Sn0.47Al0.22Si0.2In0.11O1.835 glass was studied in ML-r²SCAN+rVV10 (remark: a learned potential made the glass), where its E_form equals -2.3 eV/atom.

Pnma MoO3(100) on R-3 Zn2SiO4(11-20) was studied in ML-r²SCAN+rVV10 (remark: this method failed a lab check), where its work of interfacial separation equals 0.4 J m⁻².

Within ML-r2SCAN, Ni5Rh2Pd2 [P-1] is found to have an enthalpy of formation of 0.0 eV/atom.

A (11-20)-oriented surface of CdInSbTe [R3m] was studied in ML-r2SCAN, where its surface energy γ equals 0.3 J m⁻².

Within ML-r²SCAN+rVV10, Pnma BeAl2O4(010) on R-3m Bi2Te2S(0001), fit 2 (remark: this method failed a lab check) is found to have a work of interfacial separation of 0.3 J m⁻².

Ti0.54La0.35Si0.11O1.825 glass was studied in ML-HSE06 (remark: a learned potential made the glass), where its predicted Eg including tail states equals 4.5 eV.

Within ML-r2SCAN, ZnCo4CuSn2Ge2 [I4/mmm] is found to have a predicted band-gap energy of 0.0 eV.

Within ML-r²SCAN+rVV10, B–N glass (70 at.% B and 30 at.% N, 3.486 g/cm3) (remark: a learned potential made the glass) is found to have an elastic modulus of 721 GPa.

Within ML-r2SCAN, Ta0.73Al0.17Si0.1O2.28 glass (remark: a learned potential made the glass) is found to have a predicted Eg including tail states of 3.7 eV.

Within ML-r2SCAN, a (21-30)-oriented surface of UCa2 [P6/mmm] is found to have a surface energy γ of 0.7 J m⁻².

Within ML-r²SCAN with hybrid band edges, 4H-SiC covered by amorphous Hf0.8Sc0.2O1.16N0.5 (remark: a learned potential made the glass; this method failed a lab check) is found to have a conduction-edge offset (Hf0.8Sc0.2O1.16N0.5 minus 4H-SiC) of 0.1 eV.

Co2O2(HfO3) [C2/c] was studied in ML-r²SCAN+rVV10, where its enthalpy of formation equals -2.1 eV/atom.

Within ML-r2SCAN, MnNi8Zn3N3 [Pmmm] is found to have a predicted band-gap energy of 0.0 eV.

SiBOxNy glass (Si:B = 78:22, O:N = 50:50) was studied in ML-r²SCAN+rVV10 (remark: a learned potential made the glass), where its mass density equals 2.5 g/cm^3.

SiHfZrOxNy glass (Si:Hf:Zr = 68:23:9, O:N = 66:34) was studied in ML-r2SCAN (remark: a learned potential made the glass), where its static dielectric constant equals 10.

Within ML-r2SCAN, a (10-12)-oriented surface of Nb4WMo3 [P-6m2] is found to have a surface energy γ of 3.0 J m⁻².

A (-213)-oriented surface of Mn3MoAs6 [P-1] was studied in ML-RPBE, where its H adsorption energy (RPBE) equals 0.1 eV.

Within ML-HSE06, Mn_Ca in Sr3CaO4 [Cmmm] (remark: further charges may be stable) is found to have a charge-state transition level (+1/0) referenced to the VBM of 1.8 eV.

Within ML-r²SCAN+rVV10, BiPS4 [Ibca] is found to have a conduction-band effective mass of 0.6 m_0.

P on Ba's site in BaFe2S3 [Pm] was studied in ML-DD-RSH-CAM (remark: further charges may be stable), where its charge-state transition level (0/-1) referenced to the VBM equals 1.6 eV.

B0.61Hf0.39O1.695 glass was studied in ML-r²SCAN with HSE06's shift (remark: a learned potential made the glass; this method failed a lab check), where its predicted optical band gap (Tauc) equals 6.1 eV.

amorphous As54Al37Sr9 oxynitride with 24% N was studied in ML-r2SCAN (remark: a learned potential made the glass), where its E_form equals -2.1 eV/atom.

amorphous Si51Co33Bi16 oxide was studied in ML-r²SCAN+rVV10 (remark: a learned potential made the glass), where its elastic modulus equals 62 GPa.

Ca3Y2MgRu2O12 [P-4] was studied in ML-HSE06, where its predicted band-gap energy equals 2.4 eV.

Within ML-r²SCAN+rVV10, Ge0.62Pb0.38O1.62 glass (remark: a learned potential made the glass) is found to have an elastic modulus of 41 GPa.

The (10-10) surface of Ba3Zr3O6(BO3)2 [P31m] was studied in ML-r2SCAN, where its surface energy γ equals 1.1 J m⁻².

PbF2 [Pnma] was studied in ML-r²SCAN+rVV10, where its incompressibility equals 63 GPa.

single-layer WSe2 covered by amorphous Hf0.6Al0.4O1.8 was studied in ML-r²SCAN with hybrid band edges (remark: a learned potential made the glass; this method failed a lab check), where its conduction-edge offset (Hf0.6Al0.4O1.8 minus WSe2) equals 1.6 eV.

A (107)-oriented surface of Ti3Ag4Mg4 [Immm] was studied in ML-r2SCAN, where its surface energy γ equals 1.2 J m⁻².

Within ML-r2SCAN, IrSn on an AlN (000-1) substrate is found to have an areal energy density of the interface of 2.1 J m⁻².

Within ML-r²SCAN with HSE06 band edges, Pt3In on an AlGaN2 (0001) substrate (remark: this method failed a lab check) is found to have an n-SBH of 2.1 eV.

Migration of the copper vacancy in NaCuO2 [Pnnm] (ion charge: 2, path: the easiest) was studied in ML-HSE06 on a learned potential's paths, where its activation energy for migration equals 1.4 eV.